To the reader: each result here is what a machine-learned model estimates the named functional would give, not a calculation or measurement. Some random noise has been added.

The value we adopt for the ML-predicted r2SCAN dopant segregation energy (best interface site relative to the semiconductor interior, negative if the interface is preferred) of an extra Fe atom between lattice sites where Nb meets SiGe(100) (remark: an idealized interface) is about -2.5 eV.
Turning to Mg at a site normally held by Ge at the junction of PdSi (MnP type) and Ge(111) (remark: an idealized interface), the ML-predicted r2SCAN segregation energy (energy change on moving the dopant from inside the semiconductor to its most stable interface site) amounts to about -2.1 eV.
For the Te_Si substitutional defect placed at the TaV2-on-Si(110) interface (remark: an idealized interface), the ML-predicted r2SCAN best-site segregation energy (interface minus semiconductor interior) is -2.0 eV.
For Ga substituting for Ge sitting between the Ni2Si (Co2Si type) film and the Ge(110) surface (remark: an idealized interface), the minimum segregation energy (interface minus semiconductor interior, at the most favourable site) at the ML-predicted r2SCAN level of theory is about -0.01 eV.
The predicted minimum segregation energy (interface minus semiconductor interior, at the most favourable site) for the Cu_i defect at the plane of contact between Al2Mg2O5 and Si(100) (remark: an idealized interface; a learned potential made the glass), using ML-predicted r2SCAN, is -0.61 eV.
The value we adopt for the ML-predicted r2SCAN interfacial segregation energy of an interface between TaPt2 and Si(100) containing H at an interstitial site (remark: an idealized interface) is -1.42 eV.
In ML-predicted r2SCAN, the segregation energy (minimum dopant energy over interface sites minus its energy within the semiconductor) associated with an interstitial Ag atom at the buried interface of Hf3Si2-covered Si(111) (remark: an idealized interface) is -1.7 eV.
For the interface segregation energy (referenced to the dopant inside the semiconductor, negative if the best interface site attracts it) of one N atom in an interstitial position at the interface of VPd3 on SiGe(100) (remark: an idealized interface), ML-predicted r2SCAN yields about -1.9 eV.
The entry for Al at a site normally held by Ge placed at the TiN-on-Ge(110) interface (remark: an idealized interface) records the ML-predicted r2SCAN dopant segregation energy as -1.0 eV.
For the bulk-to-interface segregation energy of a single Te atom replacing Si at the buried interface of Sc2Pt-covered Si(110) (remark: an idealized interface), ML-predicted r2SCAN yields -2.6 eV.
We report the ML-predicted r2SCAN dopant segregation energy (best interface site relative to the semiconductor interior, negative if the interface is preferred) for a single Cr interstitial at the junction of Ru2Si and Ge(110) (remark: an idealized interface) as -3.2 eV.
Applied to interstitial F where Ta3Sn (relaxed from COD 4123983) meets Si(110) (remark: an idealized interface), ML-predicted r2SCAN gives the dopant segregation energy as -1.04 eV.
For a single Na interstitial at the interface between ErGa2 and SiGe(100) (remark: an idealized interface), the interface segregation energy (referenced to the dopant inside the semiconductor, negative if the best interface site attracts it) expected from ML-predicted r2SCAN is about -0.3 eV.
When a single Fe interstitial at the Si(100) face beneath a layer of V3Ge (remark: an idealized interface) is treated with ML-predicted r2SCAN, the segregation energy per dopant atom is about -1.8 eV.
Evaluating the bulk-to-interface segregation energy for an interstitial Al atom located at the Si(100)/ScNiSi boundary (remark: an idealized interface) with ML-predicted r2SCAN gives -1.9 eV.
